{"formula": "triclinic Sc9Zn10In2NiPt2Au3", "sg": "P1", "xc": "ML-r2SCAN", "sunlight absorbed by an opaque piece [%]": 40.6}
{"formula": "hexagonal Li3GaAs", "sg": "P-6m2", "xc": "ML-r2SCAN", "sunlight absorbed by an opaque piece [%]": 58.7}
{"formula": "monoclinic Ag2HgCd2", "sg": "P2_1/m", "xc": "ML-r2SCAN", "sunlight absorbed by an opaque piece [%]": 19.6}
{"formula": "monoclinic Hf2Ru2Co3", "sg": "C2/m", "xc": "ML-r2SCAN", "sunlight absorbed by an opaque piece [%]": 38.0}
{"formula": "rhombohedral Sn2Al2Zn15", "sg": "R-3m", "xc": "ML-r2SCAN", "sunlight absorbed by an opaque piece [%]": 19.4}
{"formula": "hexagonal Sb2PdGa3", "sg": "P6_3/mmc", "xc": "ML-r2SCAN", "sunlight absorbed by an opaque piece [%]": 31.7}
{"formula": "tetragonal Ga2NiGe", "sg": "P4mm", "xc": "ML-r2SCAN", "sunlight absorbed by an opaque piece [%]": 30.1}
{"formula": "AuSn4Pb3", "sg": "R3m", "xc": "ML-r²SCAN+rVV10", "sunlight absorbed by an opaque piece [%]": 25.1}
{"formula": "cubic NbCr", "sg": "Pm-3m", "xc": "ML-r2SCAN", "sunlight absorbed by an opaque piece [%]": 38.8}
{"formula": "orthorhombic CoNiPd2Ge2", "sg": "Ibam", "xc": "ML-r2SCAN", "sunlight absorbed by an opaque piece [%]": 45.0}
{"formula": "orthorhombic Nb5Rh6Ga", "sg": "Pmma", "xc": "ML-r2SCAN", "sunlight absorbed by an opaque piece [%]": 35.5}
{"formula": "TiCo42Rh36", "sg": "Imm2", "xc": "ML-r2SCAN", "sunlight absorbed by an opaque piece [%]": 31.3}
{"formula": "Y2LaCu2", "sg": "P2/c", "xc": "ML-r2SCAN", "sunlight absorbed by an opaque piece [%]": 38.2}
{"formula": "orthorhombic ZrLaAl", "sg": "Imm2", "xc": "ML-r2SCAN", "sunlight absorbed by an opaque piece [%]": 38.9}
{"formula": "hexagonal LaSc3B2", "sg": "P6/mmm", "xc": "ML-r2SCAN", "sunlight absorbed by an opaque piece [%]": 46.8}
{"formula": "orthorhombic W6ZnAs", "sg": "Amm2", "xc": "ML-r2SCAN", "sunlight absorbed by an opaque piece [%]": 40.9}
{"formula": "rhombohedral YMg2SnPd3Pt3", "sg": "R-3m", "xc": "ML-r2SCAN", "sunlight absorbed by an opaque piece [%]": 36.7}
{"formula": "rhombohedral Ba3Pt8Zn", "sg": "R3m", "xc": "ML-r2SCAN", "sunlight absorbed by an opaque piece [%]": 46.4}
{"formula": "SrCaSb2Ru", "sg": "I4/mmm", "xc": "ML-r2SCAN", "sunlight absorbed by an opaque piece [%]": 52.2}
{"formula": "hexagonal BaAl2", "sg": "P-6m2", "xc": "ML-r2SCAN", "sunlight absorbed by an opaque piece [%]": 51.6}
{"formula": "trigonal Sc2Fe12Si7", "sg": "P-3", "xc": "ML-r2SCAN", "sunlight absorbed by an opaque piece [%]": 42.4}
{"formula": "monoclinic Rh4In3Si", "sg": "Pm", "xc": "ML-r2SCAN", "sunlight absorbed by an opaque piece [%]": 43.6}
{"formula": "Hf10Ge6N", "sg": "P-31m", "xc": "ML-r2SCAN", "sunlight absorbed by an opaque piece [%]": 49.0}
{"formula": "rhombohedral KBaAgGe3", "sg": "R-3m", "xc": "ML-r2SCAN", "sunlight absorbed by an opaque piece [%]": 60.2}
{"formula": "orthorhombic Y9Cd5In10", "sg": "Pba2", "xc": "ML-r2SCAN", "sunlight absorbed by an opaque piece [%]": 41.9}
{"formula": "Ca2MnZn2In", "sg": "P2/m", "xc": "ML-r2SCAN", "sunlight absorbed by an opaque piece [%]": 36.6}
{"formula": "cubic YbF", "sg": "Pm-3m", "xc": "ML-r2SCAN", "sunlight absorbed by an opaque piece [%]": 67.1}
{"formula": "orthorhombic BNiNaRu", "sg": "Pmmm", "xc": "ML-r2SCAN", "sunlight absorbed by an opaque piece [%]": 43.5}
{"formula": "tetragonal Ca5La4ZnGa4Cu3", "sg": "I-4m2", "xc": "ML-r2SCAN", "sunlight absorbed by an opaque piece [%]": 41.0}
{"formula": "orthorhombic ZrRhSn4", "sg": "Cmcm", "xc": "ML-r2SCAN", "sunlight absorbed by an opaque piece [%]": 39.3}
{"formula": "orthorhombic LaY4Al14PRh6", "sg": "Pmma", "xc": "ML-r2SCAN", "sunlight absorbed by an opaque piece [%]": 46.0}
{"formula": "monoclinic Cu3GaO", "sg": "C2/m", "xc": "ML-r2SCAN", "sunlight absorbed by an opaque piece [%]": 42.5}